Estimates, from a fitted model

Columns: ML-estimated v_L [km/s]; ML-estimated Debye temperature θ_D [K]
Ni2GeP (Pnma) 5.7 393
HoNiP (F-43m) 5.2 354
Al0.43Ga0.57N 8.6 720
BiLiSe<sub>2</sub> 3.14 204
Sr<sub>3</sub>Fe<sub>2</sub>Pd<sub>2</sub> 3.42 188
La<sub>4</sub>N<sub>2</sub>O<sub>2</sub>S 4.78 283
BaYGe<sub>4</sub>N<sub>7</sub> 6.6 501
CuCrGeSe<sub>4</sub> 3.90 237